Estimates for ideal, clean interfaces

cubic TaIr3 (110) grown on L10 MnPt (110)
functional: ML-predicted r2SCAN+rVV10
separation work: 4.66 J m⁻²

hexagonal YB2 (10-11) grown on cubic YH2 (111)
functional: ML-predicted r2SCAN+rVV10
separation work: 1.77 J m⁻²

tetragonal MoSi2 (110) grown on cubic HfW2 (111)
functional: ML-predicted r2SCAN+rVV10
separation work: 5.04 J m⁻²

tetragonal Pd4S (100) grown on monoclinic AlGa3N4 (010) [wurtzite (11-20)]
functional: ML-predicted r2SCAN+rVV10
remark: this method failed a lab check: work of separation
separation work: 2.47 J m⁻²

rhombohedral AlF3 (01-12) grown on monoclinic ScNbO4 (010)
functional: ML-predicted r2SCAN+rVV10
separation work: 1.13 J m⁻²

B20 PdGa (110) grown on monoclinic Ta2O5 (111)
functional: ML-predicted r2SCAN+rVV10
remark: this method failed a lab check: work of separation
separation work: 0.89 J m⁻²

R-3m Bi(01-15) on Pm-3m YMg(110)
functional: ML-predicted r2SCAN+rVV10
separation work: 1.54 J m⁻²

cubic LaTe (100) grown on tetragonal Ta2B (101)
functional: ML-predicted r2SCAN+rVV10
separation work: 2.17 J m⁻²

hexagonal NbB2 (0001) grown on orthorhombic Pt2Ge3 (100)
functional: ML-predicted r2SCAN+rVV10
separation work: 3.97 J m⁻²

R-3m Bi(0001) on Fm-3m MgSe(100)
functional: ML-predicted r2SCAN+rVV10
remark: this method failed a lab check: work of separation
separation work: 0.37 J m⁻²

cubic DyH2 (111) grown on rhombohedral Ni3C (11-23)
functional: ML-predicted r2SCAN+rVV10
separation work: 2.95 J m⁻²

trigonal Ta2C (0001) grown on zinc-blende AlSb (110)
functional: ML-predicted r2SCAN+rVV10
remark: this method failed a lab check: work of separation
separation work: 2.59 J m⁻²

R-3c Ni3C(01-12) on Im-3m Ra(110)
functional: ML-predicted r2SCAN+rVV10
separation work: 2.1 J m⁻²

orthorhombic CrB (021) grown on cubic ScAl3 (111)
functional: ML-predicted r2SCAN+rVV10
separation work: 4.7 J m⁻²

Pm-3m HoRh(100) on P63/mmc Ti2AlN(0001)
functional: ML-predicted r2SCAN+rVV10
separation work: 4.7 J m⁻²

Fddd TiSi2(010) on Imm2 Cu2GeTe3(010)
functional: ML-predicted r2SCAN+rVV10
separation work: 1.54 J m⁻²